Surrogate-model predictions

## CoGa (110) covered by HfRu (110)
surrogate r²SCAN+rVV10 results
ideal work of separation: 4.07 J/m2

## Ba3SnO (110) covered by NiS (02-21)
surrogate r²SCAN+rVV10 results
ideal work of separation: 1.45 J/m2

## Zr (0001)/NaCl (110) (rock salt type)
surrogate r²SCAN+rVV10 results
remark: this method failed a lab check: a work of adhesion's change between two substrates
ideal work of separation: 0.89 J/m2

## P6/mmm TaB2(10-11) on P63mc MgTe(10-10)
surrogate r²SCAN+rVV10 results
remark: this method failed a lab check: work of separation
ideal work of separation: 0.82 J/m2

## Pm-3m TiRe(110) on P63/mmc Co(10-10)
surrogate r²SCAN+rVV10 results
ideal work of separation: 4.81 J/m2

## YB6 (110) covered by β-W (110)
surrogate r²SCAN+rVV10 results
ideal work of separation: 4.7 J/m2

## I-4 Zr3Te(110) on P6/mmm ZrB2(0001)
surrogate r²SCAN+rVV10 results
ideal work of separation: 7.56 J/m2

## Mo2N (001) covered by HoTe (100)
surrogate r²SCAN+rVV10 results
ideal work of separation: 2.29 J/m2

## Cmcm VB(111) on R-3m RbDyO2(10-11)
surrogate r²SCAN+rVV10 results
remark: this method failed a lab check: work of separation
ideal work of separation: 0.68 J/m2

## P-3m1 HfTe2(0001) on I41md NbAs(103)
surrogate r²SCAN+rVV10 results
ideal work of separation: 0.49 J/m2

## TiN (001)/PbO (001) (litharge type)
surrogate r²SCAN+rVV10 results
remark: this method failed a lab check: a work of adhesion's change between two substrates
ideal work of separation: 0.53 J/m2

## ZnAl2Se4 (001) covered by Zr5Te4 (100)
surrogate r²SCAN+rVV10 results
remark: this method failed a lab check: work of separation
ideal work of separation: 0.59 J/m2

## MoB2 (10-11) covered by YSe (100)
surrogate r²SCAN+rVV10 results
ideal work of separation: 2.45 J/m2

## Sr (001)/Ta-terminated TaB2 (0001) (aluminium diboride type)
surrogate r²SCAN+rVV10 results
remark: this method has passed no lab check, and failed one on pairs that react
ideal work of separation: 1.75 J/m2

## BaSnF6 (10-10) covered by Fe (110)
surrogate r²SCAN+rVV10 results
remark: this method failed a lab check: work of separation
ideal work of separation: 0.51 J/m2

## Ti6O (0001) covered by ThIr5 (10-10)
surrogate r²SCAN+rVV10 results
ideal work of separation: 5.97 J/m2

## ZnO2H2 (101) covered by BeO2H2 (001)
surrogate r²SCAN+rVV10 results
ideal work of separation: 0.88 J/m2

## TbZn (110) covered by NbC (100)
surrogate r²SCAN+rVV10 results
ideal work of separation: 2.34 J/m2

## NdRhO3 (001) covered by TiSi2 (111) [Fddd]
surrogate r²SCAN+rVV10 results
remark: this method failed a lab check: work of separation
ideal work of separation: 2.86 J/m2

## PtSb (10-10) covered by AuZn (100)
surrogate r²SCAN+rVV10 results
ideal work of separation: 1.69 J/m2

## RbSmO2 (0001) covered by AcH2 (111)
surrogate r²SCAN+rVV10 results
remark: this method failed a lab check: work of separation
ideal work of separation: 0.14 J/m2

## InP (110) covered by Ag (100)
surrogate r²SCAN+rVV10 results
remark: this method failed a lab check: work of separation
ideal work of separation: 1.27 J/m2

## Pm-3m ErMg(100) on P6/mmm NbAu2(10-10)
surrogate r²SCAN+rVV10 results
ideal work of separation: 3.82 J/m2

## MnPt (110) covered by LuRh2 (110)
surrogate r²SCAN+rVV10 results
ideal work of separation: 3.77 J/m2

## Tm2O2S (0001) covered by RbPrSe2 (0001)
surrogate r²SCAN+rVV10 results
ideal work of separation: 0.32 J/m2

## Nb4O5 (100) covered by ScAl3 (110)
surrogate r²SCAN+rVV10 results
ideal work of separation: 2.64 J/m2

## CdAs2O6 (10-11) covered by LiC (101)
surrogate r²SCAN+rVV10 results
ideal work of separation: 0.72 J/m2

## Mg3P2O8 (011) covered by NaAlF4 (010)
surrogate r²SCAN+rVV10 results
ideal work of separation: 0.48 J/m2

## Pnnm PtGe2(110) on Fd-3m LuRh2(110)
surrogate r²SCAN+rVV10 results
ideal work of separation: 3.37 J/m2

## KLaS2 (0001) covered by Ir4Si5 (001)
surrogate r²SCAN+rVV10 results
remark: this method failed a lab check: work of separation
ideal work of separation: 0.36 J/m2

## Cu (001)/TaB (101) (CrB type)
surrogate r²SCAN+rVV10 results
remark: this method has passed no lab check, and failed one on pairs that react
ideal work of separation: 3.65 J/m2

## GaF3 (0001) covered by cubic HfO2 (111)
surrogate r²SCAN+rVV10 results
ideal work of separation: 1.31 J/m2